Estimates, from a fitted model

Columns: ML-estimated atomic volume [Å³]; ML-estimated highest Raman-active frequency [cm⁻¹]; ML-estimated formation enthalpy [eV/atom]
PtFeH12O6F6 9.4 2700 -1.36
Ba2CoSi0.1Ge1.9O7 16.2 880 -2.44
C9Cs10NTi3S 29 1500 -0.33
SrGeS2O6 14.3 990 -1.98
Tl5Be2YO11 12.8 820 -1.65
GaAg3As2O8 13.3 920 -1.22
SrDyO3 15.2 640 -3.35
ZnNaCO3F 11.5 1600 -2.03
Ag2TeW2O10 13.1 970 -1.51
Sm0.85Dy0.15CuSb 22 200 -0.80
Sn5Ag3Y2 23 180 -0.44
Y2B5 12.2 980 -0.67
Sn4Au4Ho3 [Immm] 23 170 -0.72
CoCaNa2P2O9 11.7 1100 -2.50
Gd2Ge3O3N4 13.7 890 -1.61
B2P2PtF18 13.5 1300 -2.56
Rh4Mn3SmO12 10.5 680 -1.75
Zn2SeO6H2 10.8 2300 -1.30
NaNiSO4F 11.5 1200 -1.89
Rb0.34Li0.66VO3 14.3 1000 -2.43
GeSbO 22 590 -0.81
BaI8O6F4 23 700 -0.99
Si4O4Mo3 12.3 680 -1.37
Cs2GdZr2S2N3 22 660 -1.66
P3H5N4O2SF4 12.2 2600 -1.26
TiNb2Ge2 16.4 340 -0.61
Yb2HgO4 14.1 660 -2.81
SO9I3H5 14.1 2600 -0.78
Fe2Na2Se3O12 13.3 920 -1.30
CsBS3 26 990 -0.86
Nb0.75Mo0.25C 11.0 640 -0.57
Ca3Hf3AgF20 15.4 660 -3.78